Surrogate-model predictions (not calculations).

## NaSc2NbN4 [Fmm2]
ML-r2SCAN shifted to the HSE06 gap results
refractive-index anisotropy at 589 nm: 0.37

## PaRu2Y2 [Immm, No. 71]
ML-r2SCAN results
elastic constant C33: 136 GPa

## Cr2Ge2U [I4/mmm, No. 139]
ML-r2SCAN results
reflectivity at 633 nm: 49.6 %

## cubic zirconium molybdate [P213, No. 198]
ML-HSE06 results
clamped-ion polarisability: 19.5 Å³ per formula unit